Formula	Space group	System	Functional	Surface energy [J/m2]
PdPtP	Pnma, No. 62	(101) facet	ML-r2SCAN	0.88
Bi2B3Cl3	I4/mcm, No. 140	(213) facet	ML-r2SCAN+rVV10	0.18
Ca2PtAu3Sn4	P-4m2	(110) surface	ML-r2SCAN	0.70
AuIn8Sn2	C2/m	(001) surface	ML-r2SCAN	0.39